Surrogate-model predictions

According to ML-predicted HSE06, the Cu_i-Si_i complex in silicon (remark: shallow levels aren't counted) has a (+1/0) level measured from the valence band maximum of 0.46 eV. At the ML-estimated HSE06 level, the O_C substitutional defect in the first coordination shell of Mn on the C sublattice in diamond (remark: shallow levels aren't counted) shows a ε(-1/-2) measured down from the conduction band edge of 0.18 eV.